Approximate values from a learned model for real and hypothetical materials (not first-principles results)

formula & space group & system & functional & remark & result \\
\hline
LaRu2VN & Cmcm, no. 63 & - & ML-r²SCAN & - & estimated band gap 0.0 eV \\
Ge4Sb4O13 & P4/ncc, no. 130 & - & ML-HSE06, on the structure from r2SCAN & - & ion-clamped dielectric constant from the HSE06 hybrid functional 3.9 \\
Cs3Rb2ReO6 (010) surface & C2/m, no. 12 & - & ML-r²SCAN & - & ionisation energy 2.8 eV \\
Ti3TaIn2 & P4/mmm, no. 123 & Ti–Ta antisite pair, charge: 0 & ML-r²SCAN & - & energy required to interchange two atoms on nearby lattice sites 0.1 eV \\
CuAu (101) coating on SrO (001) & - & - & ML-r2SCAN+rVV10 with HSE06 band edges & - & φ_Bn 2.8 eV \\
Cu2BeBr4 & I-42m & - & ML-r²SCAN & - & bulk modulus 28 GPa \\
amorphous 69CaO·23MgO·8ZrO2 & - & - & ML-r2SCAN+rVV10 & a learned potential made the glass & density ρ 3.1 g/cm^3 \\
HfInCoIr & F-43m, no. 216 & - & ML-r²SCAN & - & bulk modulus 182 GPa \\
CdMoN2 & P63/mmc & (0001) surface & ML-r2SCAN+rVV10 & - & γ_surf 1.2 J/m^2 \\
amorphous Ge27Si10Se30S33 & - & - & ML-r2SCAN+rVV10 & a learned potential made the glass & density ρ 3.4 g/cm^3 \\
Sr3Zn2O5 & Cmcm & La on Sr's site, in the growth that favours it most & ML-r2SCAN with HSE06 band edges & further charges may be stable & energy of defect formation with the Fermi level at the gap centre -0.5 eV \\
HfSn on SiGe(001) & - & - & ML-r2SCAN with HSE06 band edges & this method failed a lab check & φ_Bn 0.5 eV \\
InAu4N7 & Pmn21 & at 300 K & ML-r²SCAN & - & isotopically pure κ_ph 4 W/m-K \\
P213 RuSi (110) with a Pm-3m YbPd (110) overlayer & - & - & ML-r2SCAN+rVV10 with HSE06 band edges & this method failed a lab check & φ_Bn 0.5 eV \\
ZrNO4 & P21/m & N and Zr on each other's sites, charge: 0 & ML-r²SCAN & - & energy required to interchange two atoms on nearby lattice sites 5.3 eV \\
CuPd(110) on Al-ended LiAlO2(101) (γ-LiAlO2 structure) & - & - & ML-r2SCAN+rVV10 & this method failed a lab check & ideal work of separation 1.4 J/m^2 \\
CsFe(O2)2 & I41/a & (101) surface & ML-r2SCAN+U & - & ionisation energy 5.4 eV \\
Hf28SiNi38 & I4/m & - & ML-r²SCAN & - & heat of formation -0.5 eV per atom \\
Sc4CN3 & R-3m & - & ML-r2SCAN+rVV10 & - & bulk modulus 198 GPa \\
junction between CdSe and AlAs1−xSbx (x = 0.4375), (001) orientation, at the in-plane lattice constant of GaSb & - & - & ML-HSE06 + spin-orbit coupling & this method failed a lab check & barrier height for holes going from CdSe to AlAs0.5625Sb0.4375 -1.0 eV \\
amorphous Mo42Si58 & - & - & ML-r²SCAN & a learned potential made the glass; the modulus is about 15% above a fully relaxed glass's & elastic modulus (E) 191 GPa \\
Bi (0001) coating on MgAl2O4 (001) & - & - & ML-r2SCAN+rVV10 & this method failed a lab check & ideal work of separation 0.3 J/m^2 \\
Ca2Ti6O11N2 & Pnma, no. 62 & - & ML-r²SCAN & - & electron band mass 4 mₑ \\
TiTaNbIr & F-43m, no. 216 & V_{Ti}^×, Ti-rich regime & ML-r²SCAN & - & formation energy 2.7 eV \\
barium digermanide (BaGe2) & I4/mcm, no. 140 & (110)-oriented surface & ML-r²SCAN & - & electron work function 3.0 eV \\
In0.125Al0.875P/In0.0625Al0.9375As on AlP(110) & - & - & ML-HSE06 + spin-orbit coupling & this method failed a lab check & barrier height for holes going from In0.125Al0.875P to In0.0625Al0.9375As -0.7 eV \\
amorphous Ge3Si7Te38S52 & - & - & ML-r2SCAN with HSE06's shift & a learned potential made the glass; this method failed a lab check & estimated Tauc bandgap E_g 0.9 eV \\
Ni3Pd & P63/mmc, no. 194 & - & ML-DFT-LDA & - & heat of formation 0.0 eV per atom \\
C7H6ClN5 & P21/c, no. 14 & - & ML-r2SCAN+rVV10 & without LO-TO splitting & highest phonon wavenumber at q = 0 (without LO–TO splitting) 3265 1/cm \\
BaLaAgSe2S & Cmcm & neutral S vacancy, S-rich & ML-r2SCAN+rVV10 & - & formation energy 3.7 eV \\
Cr2CBi (0001) surface & P63/mmc, no. 194 & - & ML-BEEF-vdW, on RPBE's structures & - & E_ads(H) from BEEF-vdW -0.7 eV \\
TiAl (101) coating on quartz-type GeO2 (0001) & - & - & ML-r2SCAN+rVV10 with HSE06 band edges & - & φ_Bn 0.6 eV \\